Surrogate-model predictions for real and hypothetical materials

When Co on Ta's site in HoTaO4 [C2/c] is calculated with ML-r²SCAN with HSE06 band edges (remark: further charges may be stable; 4f levels left out), the donor level (0/+1) above Ev is 0.95 eV.